Crystal	Symmetry	Method	Remark	Result
Ru3Bi gate electrode on Al2O3	-	ML-DFT (r2SCAN)	a learned potential made the glass	rigid work of separation 0.19 J/m²
cubic ThN(111)/hexagonal Ru(0001) interface	-	ML-r²SCAN+rVV10	this method failed a lab check	W_sep 4.33 J/m²
Ru3Co gate electrode on ZrO2	-	ML-DFT (r2SCAN)	a learned potential made the glass; this method failed a lab check	metal gate effective work function 4.50 eV
Ge/Si0.125Ge0.875 on Al0.6875Ga0.3125P0.625Sb0.375(110)	-	ML-HSE06 + SOC	this method failed a lab check	VBM of the first layer relative to the second layer 0.06 eV
Sc4NiCu2Zn	#166	ML-DFT (r2SCAN)	-	E_f -0.34 eV per atom
Hf2Hg5Sn	#55	ML-DFT (r2SCAN)	-	E_f -0.06 eV per atom
Bi4O7	#2	ML-hybrid DFT (HSE06)	-	electronic contribution to the dielectric constant 5.60
InTaO4(−111) (wolframite type)–CuZn(110) interface	-	ML-r²SCAN+rVV10 with HSE06 band edges	-	electron barrier height 1.96 eV